Machine-learning estimates, not calculations

crystal & space group & system & functional & remark & result \\
\hline
theta-aluminium oxide & - & S–Hf complex (SO–HfAl) & ML-HSE06 hybrid DFT & - & complex binding energy (positive means attraction) for ($\mathrm{Hf_{Al}}$-$\mathrm{S_{O}}$)$^{•••}$ from $\mathrm{Hf_{Al}}^{•}$ + $\mathrm{S_{O}}^{••}$ -1.01 eV \\
monoclinic hafnium dioxide & - & Li–Li complex ($\mathrm{Li_{i}}$–$\mathrm{Li_{i}}$) & surrogate HSE06 hybrid DFT & shallow levels aren't counted & (0/+2) CTL above the VBM 4.99 eV \\
α-stannous oxide & - & F–As complex (FO–AsO) & estimated HSE06 hybrid DFT & - & complex binding energy (positive means attraction) for n-type limit, E$_{F}$ = E$_{c}$ 0.38 eV \\
cubic Y2O3 & Ia-3 & Ge on Y's site next to interstitial N & ML-predicted HSE06 hybrid DFT & - & complex binding energy (positive means attraction) for ($\mathrm{Ge_{Y}}$-$\mathrm{N_{i}}$)′ from $\mathrm{Ge_{Y}}^{•}$ + $\mathrm{N_{i}}$′′ 1.7 eV \\
germanium & - & Ga–Ag complex (GaGe–AgGe) & ML-estimated HSE06 hybrid DFT & - & complex binding energy (positive means attraction) for neutral defects 0.55 eV \\
fluorite-type calcium difluoride & Fm$\bar{3}$m & interstitial vanadium diffusion, +2 charge state & ML-predicted HSE06 hybrid DFT & - & migration barrier 2.09 eV \\
3C-carborundum & - & Pt–Pd complex (PtSi–PdC) & ML-predicted HSE06 hybrid DFT & shallow levels aren't counted & (-2/-1) CTL below the CBM 0.25 eV \\
monoclinic zirconium oxide & - & O–Li complex ($\mathrm{O_{i}}$–$\mathrm{Li_{Zr}}$) & ML-HSE06 hybrid DFT & - & complex binding energy (positive means attraction) for ($\mathrm{Li_{Zr}}$-$\mathrm{O_{i}}$)′′′ from $\mathrm{Li_{Zr}}$′′′ + $\mathrm{O_{i}}^{×}$ 0.68 eV \\
bulk 2H-tungsten(IV) selenide & P6$_{3}$/mmc & interstitial Ru ($\mathrm{Ru_{i}}$) diffusion, +2 charge state & ML-predicted HSE06 hybrid DFT & - & migration barrier 1.57 eV \\
sinoite (disilicon dinitride oxide) & - & Na–Re complex ($\mathrm{Na_{i}}$–$\mathrm{Re_{Si}}$) & ML-predicted HSE06 hybrid DFT & - & complex binding energy (positive means attraction) for ($\mathrm{Re_{Si}}$-$\mathrm{Na_{i}}$)$^{••}$ from $\mathrm{Re_{Si}}^{•}$ + $\mathrm{Na_{i}}^{•}$ -0.51 eV \\
magnesia & - & Be–As complex (BeMg–AsMg) & estimated HSE06 hybrid DFT & - & complex binding energy (positive means attraction) for ($\mathrm{As_{Mg}}$-$\mathrm{Be_{Mg}}$)$^{•••}$ from $\mathrm{As_{Mg}}^{•••}$ + $\mathrm{Be_{Mg}}^{×}$ 0.74 eV \\
hafnium zirconate & Pc & F–Cr complex ($\mathrm{F_{i}}$–$\mathrm{Cr_{i}}$), long-range-ordered alloy & estimated HSE06 hybrid DFT & - & complex binding energy (positive means attraction) for ($\mathrm{Cr_{i}}$-$\mathrm{F_{i}}$)$^{×}$ from $\mathrm{Cr_{i}}^{•}$ + $\mathrm{F_{i}}$′ 0.48 eV \\